Estimates, from a fitted model

Columns: ML-estimated band gap [electron volts]; ML-estimated formation enthalpy [eV/at.]; ML-estimated mean atomic volume [Å³]
CsIn5Te8 1.34 -0.54 37.2
Cd0.99Cu0.01Se 1.74 -0.72 28.0
GaF2.9H0.1 7.87 -2.90 11.59
HfLa2Se5 0.97 -1.99 24.5
BaHg0.95Cd0.05Se2 1.59 -1.30 30.6
Y2Hf2S2O5 (I4/mmm, tetragonal) 3.41 -3.48 15.64
NaH5O3 6.32 -1.22 8.63
Mg2PdO4 2.08 -2.04 10.75
Cu2Zn0.6Hg0.4SiSe4 1.59 -0.45 21.5
MgH4C6Se2 2.45 0.01 14.00
AlSiAgSe4 2.90 -0.68 24.0
SrNb0.4Ta0.6O2N 1.99 -2.59 13.08
Ge0.98Sn0.02S 1.57 -0.36 20.9
EuLu1.98Er0.02S4 1.87 -2.35 23.3
GePbSe2 0.79 -0.41 26.1
GeAs2S6 2.45 -0.23 24.7
BaAlSnH (P3m1) 0.56 -0.56 24.3
Ho1.9Y0.1Se3 1.79 -2.09 25.8
Sn2PdS4 1.06 -0.54 21.7
SiTe3O8 4.35 -1.61 13.82
HfS0.5Se1.5 1.34 -1.56 24.2
AgCd2AlO4 2.17 -1.69 13.92
CaSi3Zn0.85Co0.15O8 4.98 -3.01 12.70
NaBr0.97F0.03 7.00 -1.88 26.4
Zr3Tl7Se3S15 1.55 -0.77 25.1
Mo0.7Ga0.3Te2 0.17 -0.30 26.5
Li6PbO5 3.44 -1.86 9.62
Fe2GeSe4 0.58 -0.38 21.4
RbZrAgSe3 1.16 -1.22 26.6
Mn2Fe4Ge3Se12 1.13 -0.47 22.7
V2Ge4Te6O21 2.95 -1.56 13.99
Bi1.97Nd0.03Se3 0.38 -0.31 28.4